Mo2N on Si(110), with segregated Ge by ML-r2SCAN with HSE06 band edges (remark: this method failed a lab check) → barrier height Φ_Bn 0.51 eV
MgIr2/H-terminated diamond(001) Schottky contact by ML-r2SCAN with HSE06 band edges (remark: this method failed a lab check) → barrier height Φ_Bn 4.31 eV
Rh3Se8/AlP(001) Schottky contact by ML-r2SCAN with HSE06 band edges (remark: this method failed a lab check) → barrier height Φ_Bn 0.77 eV
Ni2Ga3/Si(001) Schottky contact, with As segregated at the interface by ML-r2SCAN with HSE06 band edges (remark: this method failed a lab check) → barrier height Φ_Bn 0.39 eV
Mg on 4H-SiC(000-1) by ML-r2SCAN with HSE06 band edges (remark: this method failed a lab check) → barrier height Φ_Bn 1.36 eV
Hf2Ga3 on 4H-SiC(0001) by ML-r2SCAN with HSE06 band edges (remark: this method failed a lab check) → barrier height Φ_Bn 0.98 eV
AuPb2/BeTe(110) Schottky contact by ML-r2SCAN with HSE06 band edges (remark: this method failed a lab check) → barrier height Φ_Bn 1.80 eV
MoRh3/AlN(000-1) Schottky contact by ML-r2SCAN with HSE06 band edges (remark: this method failed a lab check) → barrier height Φ_Bn 2.64 eV
MgCu2 on diamond(001) by ML-r2SCAN with HSE06 band edges (remark: this method failed a lab check) → barrier height Φ_Bn 4.46 eV
Ti3Ir/AlGaN2(0001) Schottky contact by ML-r2SCAN with HSE06 band edges (remark: this method failed a lab check) → barrier height Φ_Bn 0.79 eV
ZrSi on F-terminated diamond(111) by ML-r2SCAN with HSE06 band edges (remark: this method failed a lab check) → barrier height Φ_Bn 0.60 eV
PtAl2/AlGaN2(000-1) Schottky contact by ML-r2SCAN with HSE06 band edges (remark: this method failed a lab check) → barrier height Φ_Bn 2.15 eV
Ti3AlC2 on ZnO(10-10) by ML-r2SCAN with HSE06 band edges (remark: this method failed a lab check) → barrier height Φ_Bn -0.21 eV
NbIr/AlP(001) Schottky contact by ML-r2SCAN with HSE06 band edges (remark: this method failed a lab check) → barrier height Φ_Bn 0.62 eV
ScB2/Ga2AsSb(110) Schottky contact by ML-r2SCAN with HSE06 band edges (remark: this method failed a lab check) → barrier height Φ_Bn 0.11 eV
LaSn3 on GaAs(001) by ML-r2SCAN with HSE06 band edges (remark: this method failed a lab check) → barrier height Φ_Bn 0.38 eV